Neural-network predictions for materials that may not exist (not calculations).

Q: What does ML-r2SCAN+rVV10 with HSE06 band edges give for Hg on Li's site in LiHg2AlTe4 (I-42m) (in the growth that favours it most) (remark: further charges may be stable)?
A: The E_f(q = +1, EF = E_VBM) is -0.74 eV.

Q: What does ML-r2SCAN with HSE06 band edges give for interstitial H in Ba2Ca(BO3)2 (C2/m) (in the growth that favours it most) (remark: further charges may be stable)?
A: The E_f(q = +1, EF = E_VBM) is -1.42 eV.

Q: What does ML-r2SCAN with HSE06 band edges give for Li substituting for Zn (LiZn) in Zn2SnSiP4 (I-4) (in the growth that favours it most) (remark: further charges may be stable)?
A: The E_f(q = +1, EF = E_VBM) is 1.76 eV.

Task: estimate the ML-r2SCAN with HSE06 band edges result for Te vacancy in Zn5TeS4 (I-4m2) (in the growth that favours it most) (remark: further charges may be stable).
Answer: E_f(q = +1, EF = E_VBM) 0.96 eV

Q: What does ML-r2SCAN with HSE06 band edges give for Cl substituting for S (ClS) in argyrodite Ag8GeS6 (in the growth that favours it most) (remark: further charges may be stable)?
A: The E_f(q = +1, EF = E_VBM) is -0.43 eV.

Task: estimate the ML-r2SCAN with HSE06 band edges result for Ca substituting for K (CaK) in K3AgO2 (Ibam) (in the growth that favours it most) (remark: further charges may be stable).
Answer: E_f(q = +1, EF = E_VBM) 0.18 eV

Task: estimate the ML-r2SCAN+rVV10 with HSE06 band edges result for a S antisite on the Sb site (SSb) in Sb2S3 (R-3m) (in the growth that favours it most) (remark: further charges may be stable).
Answer: E_f(q = +1, EF = E_VBM) 1.13 eV

Task: estimate the ML-r2SCAN with HSE06 band edges result for Si substituting for Al (SiAl) in Bi3Al5O12 (Ia-3d) (in the growth that favours it most) (remark: further charges may be stable).
Answer: E_f(q = +1, EF = E_VBM) -1.27 eV

Q: What does ML-r2SCAN with HSE06 band edges give for H at an interstitial site (H_i) in ErBi2O4Cl (P4/mmm) (in the growth that favours it most) (remark: further charges may be stable)?
A: The E_f(q = +1, EF = E_VBM) is -0.99 eV.

Q: What does ML-r2SCAN with HSE06 band edges give for vanadium substituting for Mg in MgAu2F8 (P21/c) (in the growth that favours it most) (remark: further charges may be stable)?
A: The E_f(q = +1, EF = E_VBM) is -0.59 eV.

Task: estimate the ML-r2SCAN+rVV10 with HSE06 band edges result for Al substituting for Mg (AlMg) in SrMg2As2 (P-3m1) (in the growth that favours it most) (remark: further charges may be stable).
Answer: E_f(q = +1, EF = E_VBM) -1.04 eV

Task: estimate the ML-r2SCAN with HSE06 band edges result for As substituting for Si (AsSi) in Cd2GeSiP4 (I-4) (in the growth that favours it most) (remark: further charges may be stable).
Answer: E_f(q = +1, EF = E_VBM) 0.22 eV

Q: What does ML-r2SCAN+rVV10 with HSE06 band edges give for Sc substituting for Ba (ScBa) in Ba3InSe4Br (I4/mcm) (in the growth that favours it most) (remark: further charges may be stable)?
A: The E_f(q = +1, EF = E_VBM) is -0.12 eV.

Q: What does ML-r2SCAN with HSE06 band edges give for F substituting for O (FO) in Ba2SrWO6 (R-3) (in the growth that favours it most) (remark: further charges may be stable)?
A: The E_f(q = +1, EF = E_VBM) is -2.93 eV.

Task: estimate the ML-r2SCAN+rVV10 with HSE06 band edges result for interstitial H in Hg4BeSe5 (I-4) (in the growth that favours it most) (remark: further charges may be stable).
Answer: E_f(q = +1, EF = E_VBM) 0.59 eV

Task: estimate the ML-r2SCAN+rVV10 with HSE06 band edges result for Cr substituting for Ga (CrGa) in GaScS3 (P21/m) (in the growth that favours it most) (remark: further charges may be stable).
Answer: E_f(q = +1, EF = E_VBM) 0.43 eV

Task: estimate the ML-r2SCAN with HSE06 band edges result for N substituting for O (NO) in SrGeTeO6 (P-6c2) (in the growth that favours it most) (remark: further charges may be stable).
Answer: E_f(q = +1, EF = E_VBM) 2.87 eV

Task: estimate the ML-r2SCAN with HSE06 band edges result for H substituting for S (HS) in BiRhS (P213) (in the growth that favours it most) (remark: further charges may be stable).
Answer: E_f(q = +1, EF = E_VBM) 1.60 eV

Task: estimate the ML-r2SCAN with HSE06 band edges result for Ac vacancy in AcScO3 (Pnma) (in the growth that favours it most) (remark: further charges may be stable).
Answer: E_f(q = +1, EF = E_VBM) 4.21 eV

Task: estimate the ML-r2SCAN with HSE06 band edges result for Ho substituting for Ca (HoCa) in CaSO4 (Cmcm) (in the growth that favours it most) (remark: further charges may be stable).
Answer: E_f(q = +1, EF = E_VBM) -3.18 eV

Task: estimate the ML-r2SCAN with HSE06 band edges result for Cl substituting for O (ClO) in KNa2P3O9 (P-1) (in the growth that favours it most) (remark: further charges may be stable).
Answer: E_f(q = +1, EF = E_VBM) -2.00 eV

Task: estimate the ML-r2SCAN with HSE06 band edges result for N on O's site in SmOCl (R-3m) (in the growth that favours it most) (remark: further charges may be stable).
Answer: E_f(q = +1, EF = E_VBM) 0.45 eV

Task: estimate the ML-r2SCAN with HSE06 band edges result for O on Sb's site in Mg2CdSb2 (Ibca) (in the growth that favours it most) (remark: further charges may be stable).
Answer: E_f(q = +1, EF = E_VBM) 2.11 eV

Q: What does ML-r2SCAN with HSE06 band edges give for S vacancy in Mg2ZnSeS2 (Cmc21) (in the growth that favours it most) (remark: further charges may be stable)?
A: The E_f(q = +1, EF = E_VBM) is 0.64 eV.

Task: estimate the ML-r2SCAN with HSE06 band edges result for Al substituting for Mg (AlMg) in Li2MgBr4 (Cmmm) (in the growth that favours it most) (remark: further charges may be stable).
Answer: E_f(q = +1, EF = E_VBM) -2.80 eV

Q: What does ML-r2SCAN with HSE06 band edges give for Na on S's site in KBi2CuS4 (Cmc21) (in the growth that favours it most) (remark: further charges may be stable)?
A: The E_f(q = +1, EF = E_VBM) is 0.56 eV.

Q: What does ML-r2SCAN with HSE06 band edges give for a S self-interstitial (S_i) in Ca2CdS3 (Pnma) (in the growth that favours it most) (remark: further charges may be stable)?
A: The E_f(q = +1, EF = E_VBM) is 0.55 eV.

Q: What does ML-r2SCAN with HSE06 band edges give for Ni substituting for Sb (NiSb) in LiSbF6 (R-3) (in the growth that favours it most) (remark: further charges may be stable)?
A: The E_f(q = +1, EF = E_VBM) is 0.74 eV.

Q: What does ML-r2SCAN with HSE06 band edges give for Fe substituting for Ga (FeGa) in GaAl7O12 (R-3) (in the growth that favours it most) (remark: further charges may be stable)?
A: The E_f(q = +1, EF = E_VBM) is -1.26 eV.

Q: What does ML-r2SCAN+rVV10 with HSE06 band edges give for F substituting for Se (FSe) in AgBiP2Se6 (R-3) (in the growth that favours it most) (remark: further charges may be stable)?
A: The E_f(q = +1, EF = E_VBM) is 0.18 eV.

Q: What does ML-r2SCAN with HSE06 band edges give for interstitial H in NaSbS2 (C2/c) (in the growth that favours it most) (remark: further charges may be stable)?
A: The E_f(q = +1, EF = E_VBM) is 0.75 eV.

Q: What does ML-r2SCAN with HSE06 band edges give for interstitial H in BaCu6Ge2S8 (Pbcm) (in the growth that favours it most) (remark: further charges may be stable)?
A: The E_f(q = +1, EF = E_VBM) is 0.68 eV.